Neural-network predictions (not simulated directly):

Calculations on amorphous Zr38P33Bi29 oxide with ML-r2SCAN+rVV10 (remark: a learned potential made the glass) yield an E of 67 GPa.
With ML-r²SCAN, we obtain for a (221) slab of cubic SnW$_{31}$ (Fm$\bar{3}$m) a work function Φ of 4.42 eV.
Calculations on monolayer PbI2 on Fe(100) with ML-r2SCAN+rVV10 with HSE06 band edges (remark: this method failed a lab check) yield an n-SBH of 0.39 eV.
With ML-r2SCAN+rVV10, we obtain for In(101) bonded to LiGaO$_2$(100) (remark: this method failed a lab check) an interfacial work of separation of 1.34 J m⁻².
With ML-r²SCAN, we obtain for monoclinic AlCa$_4$N$_8$Sb$_2$Sc (Pm) (temperature: 300) a r2SCAN-BTE orientationally averaged lattice thermal conductivity at room temperature in the isotopically pure limit of 8.1 W m⁻¹ K⁻¹.
With ML-r²SCAN, we obtain for tetragonal Gd$_2$MoO$_6$ (P4$_2$/mnm) a m$_e$* of 1.99 m0.
With ML-r2SCAN+rVV10 with HSE06 band edges, we obtain for CuPd(110) on LaPO4(001) (monazite structure) an n-SBH of 3.66 eV.
Calculations on monoclinic neodymium ultraphosphate (P2$_1$/c) with ML-DD-RSH-CAM with spin-orbit coupling (remark: 4f levels left out) yield a predicted energy gap of 10.38 eV.
With ML-HSE, we obtain for orthorhombic Al$_3$CsSb$_2$Te$_2$ (Cmc2$_1$) a predicted energy gap of 1.79 eV.
With ML-r²SCAN, we obtain for orthorhombic F$_5$Hg$_2$Rb (Cmcm) a m$_e$* of 0.51 m0.
With ML-HSE, we obtain for orthorhombic H$_7$O$_4$PV$_2$ (P2$_1$2$_1$2$_1$) a predicted energy gap of 3.08 eV.
Calculations on the In$_{0.4375}$Al$_{0.5}$Ga$_{0.0625}$P–InAlAs (In content 25%) heterointerface, strained to In$_{0.125}$Ga$_{0.875}$P (001) with ML-HSE06 with spin–orbit coupling (remark: this method failed a lab check) yield a valence band offset of the first layer with respect to the second layer of -0.51 eV.
With ML-r2SCAN+rVV10, we obtain for non-crystalline Si$_{0.52}$Ge$_{0.4}$Li$_{0.08}$O$_{1.88}$ (remark: a learned potential made the glass) an energy of formation ΔE$_f$ of -2.43 eV atom⁻¹.
Calculations on amorphous SiO2/HfO2 with an oxide layer of 75% Yb and 25% Bi with ML-r²SCAN (remark: a learned potential made the glass; this method failed a lab check; the HfO2 is largely crystalline) yield a V$_t$ shift of -0.430 V.
With ML-HSE, we obtain for Zr at the Sm position in monoclinic C$_2$CsO$_6$Sm (C2/c) (remark: further charges may be stable; 4f levels left out) a charge-state transition level (0/−) referenced to the VBM of 5.81 eV.
With ML-HSE06 with spin–orbit coupling, we obtain for the Hg$_{0.3125}$Zn$_{0.4375}$Cd$_{0.25}$Se$_{0.625}$Te$_{0.375}$–In$_{0.5}$Ga$_{0.5}$As$_{0.25}$P$_{0.3125}$Sb$_{0.4375}$ heterointerface, strained to GaSb (001) (remark: this method failed a lab check) a valence band offset of the first layer with respect to the second layer of -0.49 eV.
With ML-r2SCAN+rVV10, we obtain for non-crystalline Te$_{0.35}$Se$_{0.31}$Ge$_{0.22}$As$_{0.12}$ (remark: a learned potential made the glass) an E of 18.1 GPa.
With ML-r²SCAN, we obtain for rhombohedral O$_{56}$SbSi$_8$V$_{15}$ (R3) an E$_{form}$ of -2.56 eV atom⁻¹.
Calculations on the HgZnSe (Hg content 50%)–AlPSb (Sb content 31.25%) heterointerface, strained to InP (001) with ML-HSE06 with spin–orbit coupling (remark: this method failed a lab check) yield a valence band offset of the first layer with respect to the second layer of -0.42 eV.
With ML-r2SCAN+rVV10 with HSE06 band edges, we obtain for Fm-3m Ir(100) on I4/mmm Ca4P2O(001) (remark: this method failed a lab check) an n-SBH of 0.26 eV.
With ML-r²SCAN, we obtain for Pt$_3$Ga on top of ZnSe(001) an interfacial energy of 0.96 J m⁻².
Calculations on monoclinic F$_4$N$_2$NiY$_2$ (P2/m) with ML-r2SCAN+rVV10 yield a predicted energy gap of 0.43 eV.
Calculations on a neutral missing Sb atom in tetragonal As$_7$In$_8$Sb (I4/m) (antimony-rich environment) with ML-r²SCAN yield an energy of formation of 1.77 eV.
Calculations on P21/c ZrO2(111) on P4/nmm LaOCl(001) with ML-r2SCAN+rVV10 with HSE06 band edges yield a valence band offset of the film with respect to the substrate of 0.07 eV.